According to ML-hybrid DFT (HSE06), SrMgBi$_2$O$_5$ in P6$_3$mc has a predicted band gap of 2.9 eV.
According to ML-hybrid DFT (HSE06), Cr$_4$SiTe$_8$ in F-43m has a predicted band gap of 0.0 eV.
At the ML-hybrid DFT (HSE06) level, C$_{10}$H$_{11}$N$_3$O$_4$ in P-1 shows a predicted band gap of 3.1 eV.
According to ML-G0W0 with spin-orbit coupling, NbIrONBr$_4$ in P1 has a predicted band gap of 1.8 eV.